Properties predicted by machine learning for materials that may not exist:

Ag2CeI6 (space group R-3) by ML-r²SCAN+rVV10 -> hole DOS mass m$_{dh}$ 6 mₑ
BeFe2(P2O7)2 (space group P-1) by ML-r²SCAN+U -> hole DOS mass m$_{dh}$ 9 mₑ
WPaIO$_{6}$ (space group No. 163) by ML-r²SCAN+U -> hole DOS mass m$_{dh}$ 2.6 mₑ
VSb$_{2}$Se$_{7}$ (space group No. 2) by ML-r²SCAN+rVV10 -> hole DOS mass m$_{dh}$ 3.0 mₑ
K$_{6}$VCr$_{2}$Sb$_{2}$Se$_{10}$ (space group No. 11) by ML-r²SCAN+rVV10 -> hole DOS mass m$_{dh}$ 5 mₑ
Bi3AsS3 (space group Cmce) by ML-r²SCAN+rVV10 -> hole DOS mass m$_{dh}$ 0.7 mₑ
CsAgCeBr6 (space group Cmc21) by ML-r²SCAN+rVV10 -> hole DOS mass m$_{dh}$ 7 mₑ
CsHfAgI$_{3}$Br$_{3}$ (space group No. 148) by ML-r²SCAN+rVV10 -> hole DOS mass m$_{dh}$ 4 mₑ
Sn$_{11}$H$_{13}$P$_{5}$O$_{6}$ (space group No. 2) by ML-r²SCAN+rVV10 -> hole DOS mass m$_{dh}$ 2.4 mₑ
NaAgCa$_{2}$Cl$_{6}$ (space group No. 146) by ML-r²SCAN+rVV10 -> hole DOS mass m$_{dh}$ 19 mₑ
Cs$_{3}$PuCl$_{6}$ (space group No. 14) by ML-r²SCAN+rVV10 -> hole DOS mass m$_{dh}$ 23 mₑ
YScN$_{2}$ (space group No. 123) by ML-DFT-r2SCAN -> hole DOS mass m$_{dh}$ 0.9 mₑ